Machine-learning estimates (not calculations):

- bilayer Cu2WS4: ML-r²SCAN+rVV10 (remark: this method failed a lab check) reversible work of separation per unit interface area 0.274 J/m2
- SrBi2O4 in bilayer form: ML-r²SCAN+rVV10 (remark: this method failed a lab check) reversible work of separation per unit interface area 0.353 J/m2